Machine-learning estimates (not calculations).

Within ML-r2SCAN, SnP3 on ZnO(0001) is found to have an areal energy density of the interface of 0.76 J/m².

Within ML-r²SCAN+rVV10, orthorhombic Sr$_{2}$Ca$_{2}$NCl$_{5}$ in Immm is found to have a bulk elastic modulus of 38.6 GPa.